# Values estimated by a neural network (not first-principles results)

Ge2Hg7P8I6 in C2/m was studied in ML-r2SCAN+rVV10, where its electron effective mass m* equals 0.40 m0. MnGa2Br2Cl6 in C2/m, no. 12 was studied in ML-r2SCAN+U, where its electron effective mass m* equals 0.58 m0. ZnGe2O5 in P4_2/nmc, no. 137 was studied in ML-DFT-r2SCAN, where its electron effective mass m* equals 0.31 m0. Within ML-r2SCAN+rVV10, Re2SeCl12 in P2_1/m, no. 11 is found to have an electron effective mass m* of 11.9 m0.